Formula & Space group & System & Functional & Remark & Result \\
\hline
BeSiAsP & I212121, #24 & vacant arsenic site, in the growth that favours it most & ML-r2SCAN with HSE06 band edges & further charges may be stable & defect formation energy E^f for a mid-gap Fermi level 2.50 eV \\
ordered MgTe0.75S0.25 & Pmn21, #31 & lithium dopant on a magnesium site, in the growth that favours it most & ML-r2SCAN+rVV10 with HSE06 band edges & further charges may be stable & defect formation energy E^f for a mid-gap Fermi level 0.23 eV \\
K2SO3 & P-3m1, #164 & lithium in an interstitial position, in the growth that favours it most & ML-r2SCAN with HSE06 band edges & further charges may be stable & defect formation energy E^f for a mid-gap Fermi level 1.27 eV \\
Ba2GeAs2 & P21/c, #14 & selenium dopant on an arsenic site, in the growth that favours it most & ML-r2SCAN+rVV10 with HSE06 band edges & further charges may be stable & defect formation energy E^f for a mid-gap Fermi level 1.07 eV \\
kesterite Cu2BeSnSe4 & - & aluminum dopant on a beryllium site, in the growth that favours it most & ML-r2SCAN with HSE06 band edges & further charges may be stable & defect formation energy E^f for a mid-gap Fermi level 0.30 eV \\
BaB2Se6 & Cmce, #64 & hydrogen in an interstitial position, in the growth that favours it most & ML-r2SCAN with HSE06 band edges & further charges may be stable & defect formation energy E^f for a mid-gap Fermi level 1.14 eV \\
Sr7Sb7Te7As & P31m, #157 & strontium on the tellurium site, in the growth that favours it most & ML-r2SCAN+rVV10 with HSE06 band edges & further charges may be stable & defect formation energy E^f for a mid-gap Fermi level 2.86 eV \\
rubidium scandium neptunium sulfide (Rb4ScNp3S8) & Fddd, #70 & magnesium in an interstitial position & an ML model of the study of a defect (r2SCAN, against HSE06's band edges) & further charges may be stable & defect formation energy E_f (E_F at midgap, most favorable chemical potentials) 1.07 eV \\
YMo2SbO9 & C2/c, #15 & selenium dopant on an antimony site, in the growth that favours it most & ML-r2SCAN with HSE06 band edges & further charges may be stable & defect formation energy E^f for a mid-gap Fermi level 0.98 eV \\
CdIn4As4Se & R3m, #160 & aluminum in an interstitial position & an ML model of the study of a defect (r2SCAN+rVV10, against HSE06's band edges) & further charges may be stable & defect formation energy E_f (E_F at midgap, most favorable chemical potentials) 1.58 eV \\
rhenium telluride (ReTe2) & P-1, #2 & hydrogen in an interstitial position & an ML model of the study of a defect (r2SCAN+rVV10, against HSE06's band edges) & further charges may be stable & defect formation energy E_f (E_F at midgap, most favorable chemical potentials) 1.48 eV \\
ordered CdSe0.5S0.5 & P-4m2, #115 & fluorine dopant on a selenium site, in the growth that favours it most & ML-r2SCAN+rVV10 with HSE06 band edges & further charges may be stable & defect formation energy E^f for a mid-gap Fermi level 0.56 eV \\
La2Zr2O7 & Fd-3m & Fe on Zr's site, in the growth that favours it most & ML-r2SCAN with HSE06 band edges & further charges may be stable & defect formation energy E^f for a mid-gap Fermi level 0.48 eV \\
ordered Zn0.4Cd0.6S & I-4m2, #119 & chlorine dopant on a sulfur site & an ML model of the study of a defect (r2SCAN+rVV10, against HSE06's band edges, with one trapped carrier's self-interaction removed) & further charges may be stable & defect formation energy E_f (E_F at midgap, most favorable chemical potentials) -0.09 eV \\
CaCu2S2 & P-3m1 & La on Ca's site, in the growth that favours it most & ML-r2SCAN with HSE06 band edges & further charges may be stable & defect formation energy E^f for a mid-gap Fermi level 1.04 eV \\
CsLiCd2HgSeS3 & P-1, #2 & fluorine dopant on a sulfur site, in the growth that favours it most & ML-r2SCAN+rVV10 with HSE06 band edges & further charges may be stable & defect formation energy E^f for a mid-gap Fermi level 1.13 eV \\